Values estimated by a neural network for materials that may not exist (not simulated directly).

Formula & Symmetry & Functional & Estimated energy band gap [eV] \\
\hline
LaPt4Al12 & P-4m2 & ML-r2SCAN meta-GGA & 0.00 \\
CaIn2PbSeS4 & P4/mnc & ML-r²SCAN+rVV10 & 1.22 \\